Surrogate-model predictions for possibly hypothetical materials.

Q: What does ML-r2SCAN give for the (121) surface of DyLuO3 (Pnma)?
A: The surface energy per unit area is 1.35 J m-2.

Q: What does ML-r2SCAN+rVV10 with HSE06 band edges give for a film of niobium(110) [Im-3m] on magnesium orthogermanate (110) [Fd-3m] (remark: this method failed a lab check)?
A: The Schottky barrier height for electrons is 1.15 eV.

Q: What does ML-r2SCAN+U give for monoclinic KAlGe3O8 (Cm, no. 8)?
A: The B_0 is 130 GPa.

Q: What does ML-r2SCAN give for Ti6V3Cd6In5 (Pc)?
A: The estimated bandgap energy is 0.00 eV.

Task: estimate the ML-r2SCAN result for orthorhombic VPd2 (Immm, no. 71).
Answer: unscreened plasma frequency 3.66 eV

Task: estimate the ML-r2SCAN result for orthorhombic Lu3C4 (Cmmm, no. 65).
Answer: shear modulus of elasticity 76 GPa

Q: What does ML-r2SCAN give for the tetragonal MgNi15Al4 (100) surface (P4/mmm, no. 123)?
A: The surface energy per unit area is 2.29 J m-2.

Task: estimate the ML-r2SCAN+rVV10 result for a neutral missing ruthenium atom in hexagonal RuMo3Se8 (P-6m2, no. 187) (ruthenium-rich environment).
Answer: E_form 4.04 eV

Q: What does ML-r2SCAN+rVV10 with HSE06 band edges give for a film of praseodymium bromide (10-10) [P6_3/m] on thulium oxyiodide (001) [P4/nmm] (remark: 4f levels left out)?
A: The ΔE_v (film relative to the substrate) is -1.24 eV.

Task: estimate the ML-r2SCAN with HSE06's shift result for non-crystalline GeBiSiOx (Ge:Bi:Si = 56:25:19) (remark: a learned potential made the glass; this method failed a lab check).
Answer: estimated Tauc gap 4.59 eV

Task: estimate the ML-r2SCAN result for Ni and Fe on each other's sites in Fe2Ni5 (P4/mmm) (charge: 0).
Answer: site-exchange energy for two neighboring atoms 0.10 eV

Task: estimate the ML-r2SCAN+rVV10 result for the (100) surface of Ag3SrTe2 (I4132).
Answer: ionization potential 4.49 eV

Task: estimate the ML-r2SCAN+rVV10 with HSE06 band edges result for the aluminum(111)/monolayer α-In2Se3 (octahedral indium down) junction (remark: this method failed a lab check).
Answer: Schottky barrier height for electrons -0.44 eV

Q: What does ML-r2SCAN on a learned potential's paths give for vacancy-mediated scandium self-diffusion in monoclinic Sc3Ga2Al4 (C2/m, no. 12) (path: the easiest)?
A: The diffusion energy barrier is 1.88 eV.

Task: estimate the ML-r2SCAN+rVV10 result for Ba2BiS3 (Immm).
Answer: formation energy from the elements -1.71 eV/atom

Q: What does ML-r2SCAN give for the tetragonal Nb3Be2 (100) surface (P4/mbm, no. 127)?
A: The E_vac − E_F is 3.92 eV.